Surrogate-model predictions for known or invented materials (not first-principles results)

ML-HSE06 hybrid DFT run on monoclinic Tm2SiS4 (space group P21/m) (remark: 4f levels left out) finished: predicted band gap = 0.7 eV
ML-HSE06 with spin-orbit coupling run on orthorhombic lithium mercury aluminum selenide LiHgAlSe3 (space group C2221) finished: predicted band gap = 2.2 eV
ML-HSE06 hybrid DFT run on tetragonal ordered Ge0.0625Sn0.9375C (space group P-42m) finished: predicted band gap = 1.0 eV
ML-HSE06 hybrid DFT run on tetragonal Ti3NbCrNiTe10 (space group P-4m2) finished: predicted band gap = 0.0 eV
ML-HSE06 hybrid DFT run on tetragonal Na4GeS4 (space group P-421c) finished: predicted band gap = 3.6 eV
ML-HSE06 hybrid DFT run on cubic francium sodium arsenide FrNa2As (space group Fm-3m) finished: predicted band gap = 1.0 eV
ML-HSE06 hybrid DFT run on monoclinic Cu2ZnSiTe3S (space group Cm) finished: predicted band gap = 1.1 eV
ML-HSE06 hybrid DFT run on orthorhombic potassium thallium vanadium iodide KTl2VI5 (space group Immm) finished: predicted band gap = 3.0 eV
ML-HSE06 hybrid DFT run on tetragonal copper nickel cadmium telluride Cu2NiCdTe4 (space group I-42m) finished: predicted band gap = 0.0 eV
ML-HSE06 hybrid DFT run on cubic calcium hafnium nickel telluride Ca2Hf6NiTe3 (space group F-43m) finished: predicted band gap = 0.0 eV
ML-HSE06 hybrid DFT run on K4PaSb3O12 (space group Im-3m) finished: predicted band gap = 3.5 eV
ML-HSE06 hybrid DFT run on orthorhombic terbium tin selenide Tb2SnSe (space group Cmcm) (remark: 4f levels left out) finished: predicted band gap = 0.0 eV
ML-HSE06 hybrid DFT run on rhombohedral Zn5Cu2Tc5Pd6S6 (space group R-3m) finished: predicted band gap = 0.0 eV
ML-HSE06 hybrid DFT run on triclinic gadolinium aluminum molybdenum oxide Gd21Al2Mo8O48 (space group P-1) finished: predicted band gap = 1.4 eV
ML-G0W0 with spin-orbit coupling run on RbLaS2 (space group R-3m) finished: predicted band gap = 4.2 eV
ML-HSE06 hybrid DFT run on tetragonal strontium tin oxide Sr4Sn3O10 (space group I4/mmm) finished: predicted band gap = 3.6 eV
ML-HSE06 hybrid DFT run on trigonal SrGePoO6 (space group P312) finished: predicted band gap = 3.4 eV
an ML model of an optimally tuned hybrid with spin-orbit coupling run on rhombohedral ordered Mg2Ge0.5Si0.5 (space group R-3m) finished: predicted band gap = 0.6 eV
ML-HSE06 hybrid DFT run on monoclinic Na3LiNiSn4O12 (space group P2/m) finished: predicted band gap = 2.7 eV
ML-HSE06 hybrid DFT run on hexagonal intermetallic Ni5Pt (space group P-62m) finished: predicted band gap = 0.0 eV
ML-HSE06 hybrid DFT run on triclinic copper vanadium oxide Cu8V4O11 (space group P1) finished: predicted band gap = 0.3 eV
ML-HSE06 hybrid DFT run on PbZnH6F12 (space group R-3) finished: predicted band gap = 5.3 eV
ML-HSE06 hybrid DFT run on Sr2SiPo2O2 (space group P21/m) finished: predicted band gap = 1.7 eV
ML-HSE06 hybrid DFT run on monoclinic NaPO2F2 (space group C2/c) finished: predicted band gap = 7.4 eV